# Neural-network predictions for possibly hypothetical materials

According to ML-r²SCAN, MgHfNiIr (space group F-43m, cubic) has a plasma frequency of 5.36 eV. At the ML-r²SCAN level, Nb2ReRuAu2 (space group P4mm, tetragonal) shows a predicted band gap of 0.00 eV. According to ML-r2SCAN+rVV10, V(110) deposited on Ti-terminated Ti5Si3(10−11) (remark: this method failed a lab check) has a work of separation of 4.19 J/m². According to ML-r2SCAN+rVV10, the (0001) surface of MgZn3S4 (space group R-3) has a surface energy of 0.63 J/m2. According to ML-r²SCAN, RbMg4(AsO4)3 (space group Pnnm) has a static permittivity of 7.2. At the ML-HSE level, a (01-12) slab of ordered GaGe0.75Si0.25Se (space group P-3m1, trigonal) (from the bulk band edges) shows an ionization energy of 5.17 eV. According to ML-r2SCAN+rVV10, amorphous Hf56La22Zr15Al7 oxynitride with 6% N (remark: a learned potential made the glass) has a Young's modulus of 126 GPa. According to ML-r2SCAN+rVV10 with HSE06 band edges, an orthorhombic MgTi2O5(110)/wurtz-stannite Cu2MgSiS4(110) heterostructure has a valence offset (film less substrate) of -2.68 eV. At the ML-r²SCAN level, Sb6PaO12 (space group R-3, rhombohedral) shows a plasma frequency of 0.98 eV. At the ML-r²SCAN level, Zr3Zn3Ga (space group Imm2, orthorhombic) shows a bulk modulus of 113 GPa. At the ML-r2SCAN+rVV10 level, Fm-3m Au(111) on Pnma CsPbBr3(010) (remark: this method failed a lab check) shows a work of separation of 0.60 J/m². According to an ML model of a dielectric-dependent hybrid + SOC, LaAl0.25Sc0.75O3/LaGaO3 on BaTiO3(001) (remark: this method failed a lab check) has a hole barrier from the first layer into the second of 0.01 eV. According to ML-r2SCAN, quasi-harmonic to first order, V3Au2N2 (space group P6_3/mmc, hexagonal) has a mean linear thermal expansion at 300 K by r2SCAN of 10.1 10⁻⁶/K. According to ML-HSE06 + SOC, AlAs1−xPx (x = 0.5625)/GaAs1−xPx (x = 0.125), pseudomorphic on GaAs(001) (remark: this method failed a lab check) has an electron barrier from the first layer into the second of 0.24 eV. According to ML-r2SCAN+rVV10, rock-salt LiF(100) deposited on β-TeO3(01-12) (remark: this method failed a lab check) has a work of separation of 0.49 J/m². At the ML-r²SCAN level, a (100) slab of ordered Al0.5Ga0.5As0.25Sb0.75 (space group P1, triclinic) shows a surface energy of 0.65 J/m2. According to ML-r2SCAN+rVV10 with HSE06 band edges, the point defect C_O in ditin trioxide (space group R-3, rhombohedral) (in the growth regime where the defect forms most readily) (remark: further charges may be stable) has a formation energy with Fermi level in mid gap of 3.75 eV. According to ML-r2SCAN+rVV10, a-Ge20Si14S36Te30 (remark: a learned potential made the glass) has a density of 3.70 g/cm³. According to ML-r2SCAN+rVV10 with HSE06 band edges, Fm-3m Li2S(111) on R-3m YOF(0001) has a valence offset (film less substrate) of 2.46 eV. At the ML-r2SCAN+rVV10 with HSE06 band edges level, Ir(001) on SrF2(110) (fluorite structure) shows an electron barrier of 4.50 eV. According to ML-r²SCAN, BeCdGe2P4 (space group I-4, tetragonal) has a mean electron mass of 0.42 m_e. According to ML-r²SCAN, a LaGa2 contact to InAs(001) has an interface energy of -0.27 J/m². At the ML-r2SCAN+rVV10 level, the Ag(111)–1L-WSSe (S side down) interface shows a unrelaxed work of separation of 0.65 J/m². According to ML-DD-RSH-CAM, the point defect Si_i in tribarium silicate (space group P-43m, cubic) (remark: further charges may be stable) has a transition level above valence band (+1/0) of 4.83 eV.